Output of a DFT surrogate for known or invented materials (not simulated directly):

Al0.4375Ga0.5625Sb/AlSb on Al0.625Ga0.375Sb(001) | ML-HSE06 + SOC (remark: this method failed a lab check) | barrier height for electrons going from Al$_{0.4375}$Ga$_{0.5625}$Sb to AlSb 0.1 eV
junction between InAsP (P content 12.5%) and AlGaSb (Al content 93.75%) (substrate: InP(001)) | ML-HSE06 + SOC (remark: this method failed a lab check) | barrier height for electrons going from InAs$_{0.875}$P$_{0.125}$ to Al$_{0.9375}$Ga$_{0.0625}$Sb 1.0 eV
ZnSe/Zn0.1875Mg0.8125S on Al0.75Ga0.25As(001) | ML-HSE06 + SOC (remark: this method failed a lab check) | barrier height for electrons going from ZnSe to Zn$_{0.1875}$Mg$_{0.8125}$S 0.5 eV
junction between In$_{0.9375}$Ga$_{0.0625}$As$_{0.9375}$Sb$_{0.0625}$ and InAlAs (In content 75%) (substrate: InP$_{0.75}$Sb$_{0.25}$(110)) | ML-HSE06 + SOC (remark: this method failed a lab check) | barrier height for electrons going from In$_{0.9375}$Ga$_{0.0625}$As$_{0.9375}$Sb$_{0.0625}$ to In$_{0.75}$Al$_{0.25}$As 0.3 eV
junction between Si and MgS (substrate: Ge$_{0.9}$Sn$_{0.1}$(001)) | ML-HSE06 + SOC (remark: this method failed a lab check) | barrier height for electrons going from Si to MgS 1.0 eV
junction between AlGaAs (Al content 25%) and AlP (substrate: GaAs(110)) | ML-HSE06 + SOC (remark: this method failed a lab check) | barrier height for electrons going from Al$_{0.25}$Ga$_{0.75}$As to AlP -0.4 eV
junction between AlAsP (P content 62.5%) and In$_{0.1875}$Al$_{0.6875}$Ga$_{0.125}$P (substrate: GaP(001)) | ML-HSE06 + SOC (remark: this method failed a lab check) | barrier height for electrons going from AlAs$_{0.375}$P$_{0.625}$ to In$_{0.1875}$Al$_{0.6875}$Ga$_{0.125}$P 0.1 eV
junction between In$_{0.3125}$Al$_{0.6875}$As$_{0.5625}$P$_{0.4375}$ and GaAsP (P content 18.75%) (substrate: Al$_{0.5}$Ga$_{0.5}$P(110)) | ML-HSE06 + SOC (remark: this method failed a lab check) | barrier height for electrons going from In$_{0.3125}$Al$_{0.6875}$As$_{0.5625}$P$_{0.4375}$ to GaAs$_{0.8125}$P$_{0.1875}$ 0.5 eV
junction between GaAsSb (Sb content 68.75%) and AlGaSb (Al content 37.5%) (substrate: InP(001)) | ML-HSE06 + SOC (remark: this method failed a lab check) | barrier height for electrons going from GaAs$_{0.3125}$Sb$_{0.6875}$ to Al$_{0.375}$Ga$_{0.625}$Sb 0.3 eV
GaAs0.0625P0.9375/In0.3125Ga0.6875P on GaAs(001) | ML-HSE06 + SOC (remark: this method failed a lab check) | barrier height for electrons going from GaAs$_{0.0625}$P$_{0.9375}$ to In$_{0.3125}$Ga$_{0.6875}$P 0.2 eV
In0.75Al0.1875Ga0.0625As/AlAs0.3125Sb0.6875 on InP(001) | ML-HSE06 + SOC (remark: this method failed a lab check) | barrier height for electrons going from In$_{0.75}$Al$_{0.1875}$Ga$_{0.0625}$As to AlAs$_{0.3125}$Sb$_{0.6875}$ 0.8 eV
GaAs0.1875P0.8125/AlAs0.8125P0.1875 on GaAs(001) | ML-HSE06 + SOC (remark: this method failed a lab check) | barrier height for electrons going from GaAs$_{0.1875}$P$_{0.8125}$ to AlAs$_{0.8125}$P$_{0.1875}$ -0.1 eV
junction between AlSb and In$_{0.3125}$Al$_{0.4375}$Ga$_{0.25}$Sb (substrate: GaSb(001)) | ML-HSE06 + SOC (remark: this method failed a lab check) | barrier height for electrons going from AlSb to In$_{0.3125}$Al$_{0.4375}$Ga$_{0.25}$Sb -0.1 eV
junction between InGaAs (In content 56.25%) and AlAsSb (Sb content 37.5%) (substrate: GaSb(001)) | ML-HSE06 + SOC (remark: this method failed a lab check) | barrier height for electrons going from In$_{0.5625}$Ga$_{0.4375}$As to AlAs$_{0.625}$Sb$_{0.375}$ 0.9 eV
junction between ZnCdSe (Zn content 68.75%) and Zn$_{0.8125}$Cd$_{0.1875}$S$_{0.1875}$Se$_{0.8125}$ (substrate: ZnSe(110)) | ML-HSE06 + SOC (remark: this method failed a lab check) | barrier height for electrons going from Zn$_{0.6875}$Cd$_{0.3125}$Se to Zn$_{0.8125}$Cd$_{0.1875}$S$_{0.1875}$Se$_{0.8125}$ 0.1 eV
junction between ZnO and AlGaN (Al content 43.75%) (substrate: GaN(0001)) | ML-HSE06 + SOC (remark: this method failed a lab check) | barrier height for electrons going from ZnO to Al$_{0.4375}$Ga$_{0.5625}$N 0.9 eV
junction between ZnCdSe (Zn content 81.25%) and GaAsP (P content 18.75%) (substrate: GaAs(001)) | ML-HSE06 + SOC (remark: this method failed a lab check) | barrier height for electrons going from Zn$_{0.8125}$Cd$_{0.1875}$Se to GaAs$_{0.8125}$P$_{0.1875}$ 0.2 eV
Hg0.5Cd0.5S/In0.75Al0.25As on InP(001) | ML-HSE06 + SOC (remark: this method failed a lab check) | barrier height for electrons going from Hg$_{0.5}$Cd$_{0.5}$S to In$_{0.75}$Al$_{0.25}$As 0.6 eV
junction between ZnCdSe (Zn content 18.75%) and In$_{0.375}$Al$_{0.625}$As$_{0.4375}$Sb$_{0.5625}$ (substrate: GaSb(001)) | ML-HSE06 + SOC (remark: this method failed a lab check) | barrier height for electrons going from Zn$_{0.1875}$Cd$_{0.8125}$Se to In$_{0.375}$Al$_{0.625}$As$_{0.4375}$Sb$_{0.5625}$ 0.8 eV
junction between AlAsP (P content 18.75%) and AlAsSb (Sb content 18.75%) (substrate: GaAs(001)) | ML-HSE06 + SOC (remark: this method failed a lab check) | barrier height for electrons going from AlAs$_{0.8125}$P$_{0.1875}$ to AlAs$_{0.8125}$Sb$_{0.1875}$ 0.0 eV
junction between AlGaSb (Al content 12.5%) and AlAsSb (Sb content 81.25%) (substrate: GaSb(110)) | ML-HSE06 + SOC (remark: this method failed a lab check) | barrier height for electrons going from Al$_{0.125}$Ga$_{0.875}$Sb to AlAs$_{0.1875}$Sb$_{0.8125}$ 0.3 eV
junction between In$_{0.6875}$Al$_{0.3125}$As$_{0.8125}$P$_{0.1875}$ and InAlP (In content 81.25%) (substrate: InP(001)) | ML-HSE06 + SOC (remark: this method failed a lab check) | barrier height for electrons going from In$_{0.6875}$Al$_{0.3125}$As$_{0.8125}$P$_{0.1875}$ to In$_{0.8125}$Al$_{0.1875}$P 0.2 eV
junction between AlAsSb (Sb content 18.75%) and In$_{0.25}$Ga$_{0.75}$As$_{0.1875}$Sb$_{0.8125}$ (substrate: In$_{0.125}$Al$_{0.875}$As(110)) | ML-HSE06 + SOC (remark: this method failed a lab check) | barrier height for electrons going from AlAs$_{0.8125}$Sb$_{0.1875}$ to In$_{0.25}$Ga$_{0.75}$As$_{0.1875}$Sb$_{0.8125}$ -0.2 eV
junction between AlGaSb (Al content 18.75%) and HgZnTe (Hg content 6.25%) (substrate: InAs(001)) | ML-HSE06 + SOC (remark: this method failed a lab check) | barrier height for electrons going from Al$_{0.1875}$Ga$_{0.8125}$Sb to Hg$_{0.0625}$Zn$_{0.9375}$Te 0.3 eV